Rough figures, taken from calculations and perturbed at random

Within approximate HSE06, C on O's site next to Mg on Hf's site in Hf0.5Zr0.5O2 in hafnia's polar orthorhombic form, with Hf and Zr in alternate (001) planes is found to have a transition level below conduction band (-2/-4) of 1.61 eV.

O at a S site next to a missing W atom in bulk 2H-WS2 was studied in approximate HSE06 (remark: O_S–v_W(-3) may not be converged), where its transition level below conduction band (-2/-3) equals 0.43 eV.